Crystal; Space group; System; Method; Remark; Result
Nb (110)/ML HfS2 junction; -; -; ML-r2SCAN+rVV10; -; work of adhesion W_adh for rigid separation 2.47 J m-2
a-Sb63Y19As10Ta8; -; -; ML-r²SCAN; a learned potential made the glass; static relative permittivity 25.9
hexagonal samaria; P-3m1; -; ML-r²SCAN; -; directionally averaged lattice thermal conductivity κl at 300 K for a monoisotopic composition (Peierls–Boltzmann equation, r2SCAN) 5.9 W/mK
InGe2As; Pmn2_1; -; ML-r2SCAN+rVV10; -; ΔEf -0.12 eV per atom
amorphous SiO2/HfO2 with an oxide layer of 75% Pb and 25% Tl; -; -; ML-r²SCAN; "a learned potential made the glass; this method failed a lab check; the HfO2 is largely crystalline"; shift in threshold voltage -0.959 V
amorphous Zr0.7La0.3O1.85 on Ge; -; -; ML-r2SCAN with hybrid band edges; "a learned potential made the glass; this method failed a lab check"; CBO (insulator − the semiconductor) 2.43 eV
Cd2PI; Pna2_1; point defect Na_{Cd}; an ML model of the study of a defect (r2SCAN, against HSE06's band edges, with one trapped carrier's self-interaction removed); further charges may be stable; defect formation energy at mid-gap under the most favorable growth conditions 1.44 eV
K12BaY13BiS25; P1; (110) facet, from the bulk band edges; ML-r2SCAN+rVV10; -; ionization potential (IP) 3.73 eV
Sc3C2S; Immm; (001) facet; ML-r²SCAN; -; workfunction 4.11 eV
GdAl(BO3)2; R-3; at 300 kelvin; ML-r²SCAN; -; lattice thermal conductivity κ_pure of isotopically pure material 8.2 W/mK
ZrSc5Nb2Ga5Au4; P4/mmm; -; ML-r²SCAN; -; estimated band gap Eg 0.00 eV
amorphous SiO2/HfO2 gate stack with 3.6×10¹⁴ cations/cm² in its RaO_x dipole layer; -; -; ML-r²SCAN; "a learned potential made the glass; this method failed a lab check; the HfO2 is largely crystalline"; shift in threshold voltage -1.120 V
Si0.65625Ge0.34375/Si0.5Ge0.5 on Ge(110); -; -; ML-HSE06 + spin-orbit coupling; this method failed a lab check; VBO (first layer − the second layer) -0.07 eV
IrAs4; C2/m; -; ML-r²SCAN; -; estimated band gap Eg 0.00 eV
LiBa2BiSe; P6_3/mmc; -; ML-HSE; -; high-frequency dielectric constant 7.34
CsY3Ru8Ge4Si2Sb2; P4/mmm; -; ML-r²SCAN; -; estimated band gap Eg 0.00 eV
HfGe2 on Si(110), with segregated Er; -; -; ML-r2SCAN with HSE06 band edges; "this method failed a lab check; 4f levels left out"; n-type SBH 0.43 eV
Lu2ZrO5; C2/m; -; ML-r2SCAN, quasi-harmonic to first order; -; r2SCAN-calculated average linear thermal expansivity at T = 300 K 6.0 ppm/°C
ordered RuSe0.5S1.5; P2_1; point defect Al_{Ru}; an ML model of the study of a defect (r2SCAN, against HSE06's band edges); further charges may be stable; defect formation energy at mid-gap under the most favorable growth conditions 0.73 eV
CaAu7Zn5; Imm2; -; ML-r²SCAN; -; B0 112 GPa
TlZr2S2; I4/mmm; (112) facet; ML-r²SCAN; -; workfunction 3.63 eV
CaB2C6; Cmcm; (150) facet; ML-r²SCAN; -; γ_surf 1.50 J m-2
Rb3Tl6HgCl10; C222_1; -; ML-r2SCAN+rVV10; -; estimated band gap Eg 1.15 eV
Ba2IrO4; I4_1/acd; -; ML-HSE; -; estimated band gap Eg 0.07 eV